Estimates for ideal, clean interfaces

Task: estimate the ML-predicted r2SCAN+rVV10 result for the rhombohedral MoB2(10-14)/rhombohedral Y2C(10-14) interface.
Answer: separation work 2.57 J m-2

Q: What does ML-predicted r2SCAN+rVV10 give for P-62m Pd2Si(0001) on P63/mmc Hf(0001)?
A: The separation work is 4.45 J m-2.

Q: What does ML-predicted r2SCAN+rVV10 give for R-3 MgTiO3(01-12) on Fm-3m Na2O(110)?
A: The separation work is 1.23 J m-2.

Task: estimate the ML-predicted r2SCAN+rVV10 result for the cubic CoSi2(111)/CsCl-type PrCd(110) interface.
Answer: separation work 2.67 J m-2

Task: estimate the ML-predicted r2SCAN+rVV10 result for the hexagonal V2AlC(0001)/orthorhombic Rb2S3(110) interface (remark: this method failed a lab check: work of separation).
Answer: separation work 1.89 J m-2

Task: estimate the ML-predicted r2SCAN+rVV10 result for the tetragonal Hf3Ge(110)/cubic TiRu(110) interface.
Answer: separation work 4.39 J m-2

Q: What does ML-predicted r2SCAN+rVV10 give for the cubic Co2MnSi(110)/cubic Si(100) interface (remark: this method failed a lab check: work of separation)?
A: The separation work is 3.29 J m-2.

Task: estimate the ML-predicted r2SCAN+rVV10 result for Cmcm CaAg(010) on P63/mcm Zr5Si3(0001).
Answer: separation work 1.8 J m-2

Task: estimate the ML-predicted r2SCAN+rVV10 result for the orthorhombic SiS2(100)/cubic Ge(111) interface.
Answer: separation work 0.3 J m-2

Q: What does ML-predicted r2SCAN+rVV10 give for I4/mmm In(110) on Fd-3m Gd2Ti2O7(100) (remark: this method failed a lab check: work of separation)?
A: The separation work is 0.72 J m-2.

Q: What does ML-predicted r2SCAN+rVV10 give for the hexagonal Zr(10-10)/hexagonal LiPd(10-10) interface?
A: The separation work is 3.72 J m-2.

Q: What does ML-predicted r2SCAN+rVV10 give for the Rh(111)/SrO(110) interface (remark: this method failed a lab check: a work of adhesion's change between two substrates)?
A: The ideal work of separation (W_sep) is 1.55 J m-2.

Task: estimate the ML-predicted r2SCAN+rVV10 result for the orthorhombic ScAlO3(110)/antifluorite Na2Te(111) interface.
Answer: separation work 1.01 J m-2

Task: estimate the ML-predicted r2SCAN+rVV10 result for P63/mmc V2AlC(0001) on P63/mcm Hf5Ge3(0001).
Answer: separation work 4.16 J m-2

Q: What does ML-predicted r2SCAN+rVV10 give for the TiSi2(001) [Fddd]/hexagonal Mo2GaC(0001) interface?
A: The separation work is 4.87 J m-2.

Task: estimate the ML-predicted r2SCAN+rVV10 result for Pm-3m TiRe(100) on Pnma Sr2Ge(100) (remark: this method failed a lab check: work of separation).
Answer: separation work 2.07 J m-2

Q: What does ML-predicted r2SCAN+rVV10 give for the fcc Al(111)/trigonal SnSe2(0001) interface (remark: this method failed a lab check: work of separation)?
A: The separation work is 1.37 J m-2.

Task: estimate the ML-predicted r2SCAN+rVV10 result for the tetragonal AlInP2(001) [zincblende (100)]/orthorhombic Cs2Se3(010) interface.
Answer: separation work 0.58 J m-2

Q: What does ML-predicted r2SCAN+rVV10 give for the hexagonal Ti(10-10)/cubic ErAuSn(110) interface (remark: this method failed a lab check: work of separation)?
A: The separation work is 3.15 J m-2.

Q: What does ML-predicted r2SCAN+rVV10 give for the monoclinic MnPS3(001)/hexagonal AlN(0001)B interface?
A: The separation work is 0.92 J m-2.

Q: What does ML-predicted r2SCAN+rVV10 give for the MoSi2-type OsAl2(110)/tetragonal BaAl2Te4(100) interface?
A: The separation work is 1.3 J m-2.

Q: What does ML-predicted r2SCAN+rVV10 give for the monoclinic ZnSiO3(110)/cubic Ar(111) interface?
A: The separation work is 0.17 J m-2.

Task: estimate the ML-predicted r2SCAN+rVV10 result for the rhombohedral SrSn2As2(0001)/trigonal PtSe2(0001) interface.
Answer: separation work 0.37 J m-2

Task: estimate the ML-predicted r2SCAN+rVV10 result for the hexagonal LaCu2(10-11)/cubic LaSe(100) interface.
Answer: separation work 1.15 J m-2